Surrogate-model predictions

At the estimated r2SCAN+rVV10 level, Pnma TiSi(110) on P42/mnm FeF2(110) (remark: this method failed a lab check: work of separation) shows a work of separation (WoS) of 1.37 J m⁻².
According to estimated r2SCAN+rVV10, a cubic SrO(100)/cubic LiI(100) stack has a work of separation (WoS) of 0.51 J m⁻².
According to estimated r2SCAN+rVV10, a cubic TlCl(110)/cubic Y2O3(110) stack has a work of separation (WoS) of 1.08 J m⁻².
At the estimated r2SCAN+rVV10 level, a hexagonal NbSi2(10-10)/trigonal HfTe2(0001) stack shows a work of separation (WoS) of 1.12 J m⁻².
At the estimated r2SCAN+rVV10 level, R-3c Al6Ge5(10-11) on R-3 CaPtF6(01-12) shows a work of separation (WoS) of 3.17 J m⁻².
At the estimated r2SCAN+rVV10 level, a hexagonal Mg(0001)/cubic SmRh(111) stack shows a work of separation (WoS) of 2.2 J m⁻².
According to estimated r2SCAN+rVV10, Cmcm SrSn(001) on P63/mmc V2GaC(0001) has a work of separation (WoS) of 2.16 J m⁻².
At the estimated r2SCAN+rVV10 level, I4/mcm Fe2B(001) on Pnma TiSi(210) shows a work of separation (WoS) of 4.19 J m⁻².
At the estimated r2SCAN+rVV10 level, a cubic SmRh(110)/hexagonal AlN(11-20) stack (remark: this method failed a lab check: work of separation) shows a work of separation (WoS) of 2.02 J m⁻².
At the estimated r2SCAN+rVV10 level, a hexagonal Zr3Al3C5(0001)/cubic MgO(100) stack (remark: this method failed a lab check: work of separation) shows a work of separation (WoS) of 1.22 J m⁻².
At the estimated r2SCAN+rVV10 level, Cu(111) deposited on Li2O(110) (antifluorite structure) (remark: this method failed a lab check: a work of adhesion's change between two substrates) shows an interfacial cleavage energy of 1.19 J m⁻².
According to estimated r2SCAN+rVV10, I4/mcm Cr5B3(101) on P-43m Cu3NbSe4(110) (remark: this method failed a lab check: work of separation) has a work of separation (WoS) of 1.94 J m⁻².
At the estimated r2SCAN+rVV10 level, a cubic YbIn(110)/rhombohedral Ga2O3(01-12) stack (remark: this method failed a lab check: work of separation) shows a work of separation (WoS) of 1.92 J m⁻².
According to estimated r2SCAN+rVV10, Im-3m W(110) on Cmc21 Si2N2O(010) (remark: this method failed a lab check: work of separation) has a work of separation (WoS) of 2.62 J m⁻².
At the estimated r2SCAN+rVV10 level, a trigonal Sb2Te(0001)/cubic Ni(100) stack shows a work of separation (WoS) of 2.03 J m⁻².
At the estimated r2SCAN+rVV10 level, an orthorhombic SrH2(100)/rhombohedral RbHoS2(0001) stack shows a work of separation (WoS) of 0.19 J m⁻².
At the estimated r2SCAN+rVV10 level, a tetragonal FePt(100)/orthorhombic BaPd(111) stack shows a work of separation (WoS) of 2.37 J m⁻².
According to estimated r2SCAN+rVV10, a cubic NbN(100)/orthorhombic Ba2In2O5(100) stack (remark: this method failed a lab check: work of separation) has a work of separation (WoS) of 2.44 J m⁻².
According to estimated r2SCAN+rVV10, a tetragonal NbPd3(001)/hexagonal LaGa2(10-12) stack has a work of separation (WoS) of 2.83 J m⁻².
According to estimated r2SCAN+rVV10, Au(001) deposited on BaO-terminated BaZrO3(001) (cubic perovskite structure) (remark: this method failed a lab check: a work of adhesion's change between two substrates) has an interfacial cleavage energy of 0.85 J m⁻².
At the estimated r2SCAN+rVV10 level, a cubic Fe(100)/cubic Nb3Al2C(100) stack shows a work of separation (WoS) of 3.72 J m⁻².
At the estimated r2SCAN+rVV10 level, a hexagonal Ru(0001)/cubic SrCl2(111) stack (remark: this method failed a lab check: work of separation) shows a work of separation (WoS) of 0.62 J m⁻².
At the estimated r2SCAN+rVV10 level, a hexagonal MoP(10-11)/hexagonal SrAs(10-10) stack (remark: this method failed a lab check: work of separation) shows a work of separation (WoS) of 2.16 J m⁻².
According to estimated r2SCAN+rVV10, a rhombohedral LaCuO3(01-12)/tetragonal HfH2(101) stack has a work of separation (WoS) of 5.67 J m⁻².
At the estimated r2SCAN+rVV10 level, a rhombohedral BaTiF6(10-10)/orthorhombic Ag2BaSnS4(001) stack shows a work of separation (WoS) of 0.49 J m⁻².
At the estimated r2SCAN+rVV10 level, a cubic ZrMo2(110)/cubic TiRu(100) stack shows a work of separation (WoS) of 5.18 J m⁻².
At the estimated r2SCAN+rVV10 level, Im-3m Ta(110) on C2/m ZnV2O6(001) (remark: this method failed a lab check: work of separation) shows a work of separation (WoS) of 2.85 J m⁻².
According to estimated r2SCAN+rVV10, a cubic InSb(100)/cubic CaSe(100) stack has a work of separation (WoS) of 0.37 J m⁻².
At the estimated r2SCAN+rVV10 level, a tetragonal Pt2Si(100)/tetragonal AlGaAs2(100) [zincblende (110)] stack (remark: this method failed a lab check: work of separation) shows a work of separation (WoS) of 1.96 J m⁻².
According to estimated r2SCAN+rVV10, Pnnm Pd2B(010) on P42/mnm SnO2(110) (remark: this method failed a lab check: work of separation) has a work of separation (WoS) of 1.66 J m⁻².
According to estimated r2SCAN+rVV10, a rhombohedral SrSn2As2(0001)/cubic LaRu2(111) stack has a work of separation (WoS) of 1.48 J m⁻².
At the estimated r2SCAN+rVV10 level, a hexagonal Y5Si3(10-10)/tetragonal LaCuOSe(100) stack (remark: this method failed a lab check: work of separation) shows a work of separation (WoS) of 1.8 J m⁻².